| Formula | Space group | Case | Functional | Remark | Result |
|---|---|---|---|---|---|
| SrCS3 | Pnma, no. 62 | S vacancy (VS), growth conditions giving the lowest defect formation energy | ML-r2SCAN with HSE06 band edges | further charges may be stable | formation energy for EF in the middle of the band gap 1.9 eV |
| Mg2CdSeS2 | Cmc2_1, no. 36 | Ag interstitial (Ag_i) | an ML model of the study of a defect (r2SCAN+rVV10, against HSE06's band edges) | further charges may be stable | ΔEf of the defect at midgap under optimal growth conditions for its formation 1.0 eV |
| carborundum | P6_3mc, no. 186 | Co on the Si site (CoSi) | an ML model of the study of a defect (r2SCAN, against HSE06's band edges, with one trapped carrier's self-interaction removed) | further charges may be stable | ΔEf of the defect at midgap under optimal growth conditions for its formation 3.8 eV |
| MgTe | C2 | interstitial H | an ML model of the study of a defect (r2SCAN, against HSE06's band edges) | further charges may be stable | ΔEf of the defect at midgap under optimal growth conditions for its formation 1.8 eV |
| Zr3Au3Bi4 | I-43d, no. 220 | Au antisite on the Zr site (AuZr), growth conditions giving the lowest defect formation energy | ML-r2SCAN+rVV10 with HSE06 band edges | further charges may be stable | formation energy for EF in the middle of the band gap 1.5 eV |
| Y3InO6 | R-3, no. 148 | Ho on the In site (HoIn), growth conditions giving the lowest defect formation energy | ML-r2SCAN with HSE06 band edges | further charges may be stable | formation energy for EF in the middle of the band gap 0.1 eV |
| Cs4AgBTe2PbSe3 | Imm2, no. 44 | Ca on the Cs site (CaCs), growth conditions giving the lowest defect formation energy | ML-r2SCAN with HSE06 band edges | further charges may be stable | formation energy for EF in the middle of the band gap 1.5 eV |
| aluminum fluoride oxide | P4/nmm, no. 129 | O antisite on the F site (OF), growth conditions giving the lowest defect formation energy | ML-r2SCAN with HSE06 band edges | further charges may be stable | formation energy for EF in the middle of the band gap 0.0 eV |
| SnSiS3 | C2/m | Si on S's site, in the growth that favours it most | ML-r2SCAN+rVV10 with HSE06 band edges | further charges may be stable | formation energy for EF in the middle of the band gap 2.5 eV |
| Sb3AsS6 | Pmc2_1, no. 26 | Si on the As site (SiAs) | an ML model of the study of a defect (r2SCAN+rVV10, against HSE06's band edges) | further charges may be stable | ΔEf of the defect at midgap under optimal growth conditions for its formation 0.6 eV |
| SrCa4O5 | C2/m, no. 12 | Br on the O site (BrO), growth conditions giving the lowest defect formation energy | ML-r2SCAN with HSE06 band edges | further charges may be stable | formation energy for EF in the middle of the band gap 1.0 eV |
| CuScO2 | P63/mmc | F on O's site, in the growth that favours it most | ML-r2SCAN with HSE06 band edges | further charges may be stable | formation energy for EF in the middle of the band gap 2.2 eV |
| enargite-type copper selenophosphate | - | S interstitial (S_i) | an ML model of the study of a defect (r2SCAN, against HSE06's band edges) | further charges may be stable | ΔEf of the defect at midgap under optimal growth conditions for its formation 2.2 eV |
| BaMg3(CO3)4 | R32 | Cl on O's site, in the growth that favours it most | ML-r2SCAN with HSE06 band edges | further charges may be stable | formation energy for EF in the middle of the band gap 3.3 eV |
| MgBe4TeSe4 | Cc, no. 9 | N on the Se site (NSe) | an ML model of the study of a defect (r2SCAN+rVV10, against HSE06's band edges, with one trapped carrier's self-interaction removed) | further charges may be stable | ΔEf of the defect at midgap under optimal growth conditions for its formation 1.0 eV |
| Cd3ZnSe4 | P-43m | interstitial Se, in the growth that favours it most | ML-r2SCAN+rVV10 with HSE06 band edges | further charges may be stable | formation energy for EF in the middle of the band gap 1.5 eV |
| MgCdSn2P4 | I-4, no. 82 | Ni on the Sn site (NiSn), growth conditions giving the lowest defect formation energy | ML-r2SCAN with HSE06 band edges | further charges may be stable | formation energy for EF in the middle of the band gap 2.5 eV |
| Ag2GeSe2S | Cmc2_1, no. 36 | H interstitial (H_i) | an ML model of the study of a defect (r2SCAN+rVV10, against HSE06's band edges) | further charges may be stable | ΔEf of the defect at midgap under optimal growth conditions for its formation 1.1 eV |
| SnGeTe2 | R3m, no. 160 | Cu interstitial (Cu_i), growth conditions giving the lowest defect formation energy | ML-r2SCAN+rVV10 with HSE06 band edges | further charges may be stable | formation energy for EF in the middle of the band gap 1.0 eV |
| Cu2Ga2Se3S | C2, no. 5 | Ge on the Ga site (GeGa), growth conditions giving the lowest defect formation energy | ML-r2SCAN with HSE06 band edges | further charges may be stable | formation energy for EF in the middle of the band gap 0.7 eV |
| Fe2TiSi | Fm-3m, no. 225 | Al on the Si site (AlSi), growth conditions giving the lowest defect formation energy | ML-r2SCAN with HSE06 band edges | further charges may be stable | formation energy for EF in the middle of the band gap -0.3 eV |
| AuGaS2 | Cc, no. 9 | interstitial Ga (Ga_i), growth conditions giving the lowest defect formation energy | ML-r2SCAN with HSE06 band edges | further charges may be stable | formation energy for EF in the middle of the band gap 3.2 eV |
| Ca6PbO8 | Fm-3m | Ca vacancy, in the growth that favours it most | ML-r2SCAN with HSE06 band edges | further charges may be stable | formation energy for EF in the middle of the band gap 2.7 eV |
| Cu2SiSeS2 | Imm2, no. 44 | P on the Se site (PSe), growth conditions giving the lowest defect formation energy | ML-r2SCAN with HSE06 band edges | further charges may be stable | formation energy for EF in the middle of the band gap 0.8 eV |
| magnesium difluoride | P6_3/m, no. 176 | B interstitial (B_i) | an ML model of the study of a defect (r2SCAN, against HSE06's band edges) | further charges may be stable | ΔEf of the defect at midgap under optimal growth conditions for its formation 2.8 eV |
| BaAl2Se4 | I-4, no. 82 | interstitial Ba (Ba_i), growth conditions giving the lowest defect formation energy | ML-r2SCAN+rVV10 with HSE06 band edges | further charges may be stable | formation energy for EF in the middle of the band gap 2.5 eV |
| K2MgTe2 | Ibam, no. 72 | F on the Te site (FTe), growth conditions giving the lowest defect formation energy | ML-r2SCAN+rVV10 with HSE06 band edges | further charges may be stable | formation energy for EF in the middle of the band gap 1.3 eV |
| C8H8ClNO6 | P-1, no. 2 | interstitial C (C_i), growth conditions giving the lowest defect formation energy | ML-r2SCAN with HSE06 band edges | further charges may be stable | formation energy for EF in the middle of the band gap 3.0 eV |
| AgZn6AlTe2S6 | Cm | Zn vacancy, in the growth that favours it most | ML-r2SCAN+rVV10 with HSE06 band edges | further charges may be stable | formation energy for EF in the middle of the band gap 0.7 eV |
| Bi8Te5As6S19 | P2_1/c, no. 14 | F on the S site (FS), growth conditions giving the lowest defect formation energy | ML-r2SCAN+rVV10 with HSE06 band edges | further charges may be stable | formation energy for EF in the middle of the band gap 0.5 eV |
| BaNb2O6 | Pbcn | interstitial H, in the growth that favours it most | ML-r2SCAN with HSE06 band edges | further charges may be stable | formation energy for EF in the middle of the band gap 0.1 eV |
| Sb8Se3S9 | P-1, no. 2 | H interstitial (H_i) | an ML model of the study of a defect (r2SCAN+rVV10, against HSE06's band edges) | further charges may be stable | ΔEf of the defect at midgap under optimal growth conditions for its formation 0.8 eV |